# Learned estimates of DFT results for possibly hypothetical materials (not simulated directly)

- I4/mmm Ba2ZrS4(001) on R-3c Al2O3(0001): ML-r2SCAN+rVV10 with HSE06 band edges band offset VBM(Ba2ZrS4) − VBM(Al2O3) 2.1 eV
- Fm-3m LiI(100) on P21/c TaON(100): ML-r2SCAN+rVV10 with HSE06 band edges band offset VBM(LiI) − VBM(TaON) 1.0 eV